Estimates for ideal, clean interfaces

Calculations on cubic Nb₃Sn(111)/NaCl-type InTe(111) with ML-predicted r²SCAN+rVV10 yield a work of separation of 2.52 J/m².
With ML-predicted r²SCAN+rVV10, we obtain for the Pd(111)–Ti-terminated CaTiO₃(010) (orthorhombic perovskite type) interface (remark: this method failed a lab check: a work of adhesion's change between two substrates) a work of separation of 1.33 J/m².
With ML-predicted r²SCAN+rVV10, we obtain for I-4 Cu2ZnSnS4(100) on Fd-3m MgIn2S4(100) a work of separation of 1.01 J/m².
With ML-predicted r²SCAN+rVV10, we obtain for Cu(111) on BaO-ended BaSnO3(001) (cubic perovskite structure) (remark: this method failed a lab check: a work of adhesion's change between two substrates) a work of separation of 0.73 J/m².
Calculations on CrSi2-type NbGe₂(0001)/orthorhombic Pd₂B(101) with ML-predicted r²SCAN+rVV10 yield a work of separation of 2.77 J/m².
Calculations on tetragonal CdSiAs₂(101)/tetragonal ZnGeAs₂(101) with ML-predicted r²SCAN+rVV10 yield a work of separation of 1.02 J/m².
With ML-predicted r²SCAN+rVV10, we obtain for the NiAl(110)–SiO₂(111) (α-cristobalite structure) interface (remark: this method failed a lab check: a work of adhesion's change between two substrates) a work of separation of 0.8 J/m².
Calculations on body-centered cubic W(110)/tetragonal NbP(001) with ML-predicted r²SCAN+rVV10 yield a work of separation of 4.9 J/m².
With ML-predicted r²SCAN+rVV10, we obtain for orthorhombic Pd₃B(001)/orthorhombic Rh₂O₃(010) (remark: this method failed a lab check: work of separation) a work of separation of 2.71 J/m².
Calculations on P6/mmm VB2(10-12) on P63/mmc Ru(10-11) with ML-predicted r²SCAN+rVV10 yield a work of separation of 4.89 J/m².
Calculations on hexagonal WB₂(0001)/orthorhombic GeF₂(101) with ML-predicted r²SCAN+rVV10 (remark: this method failed a lab check: work of separation) yield a work of separation of 1.61 J/m².
Calculations on P-1 HfZrO4(110) [baddeleyite (110)] on Pbcm PbO(100) with ML-predicted r²SCAN+rVV10 yield a work of separation of 0.6 J/m².
Calculations on L12 NbRh₃(100)/bct In(001) with ML-predicted r²SCAN+rVV10 yield a work of separation of 3.08 J/m².
Calculations on cubic KMgF₃(110)/α-CaF₂(110) with ML-predicted r²SCAN+rVV10 yield a work of separation of 0.83 J/m².
Calculations on P63/mmc Pt2B(0001) on P6/mmm LaZn5(0001) with ML-predicted r²SCAN+rVV10 yield a work of separation of 3.87 J/m².
With ML-predicted r²SCAN+rVV10, we obtain for MAX-phase Ti₂GaN(0001)/hexagonal Ru₇B₃(101̄0) a work of separation of 5.77 J/m².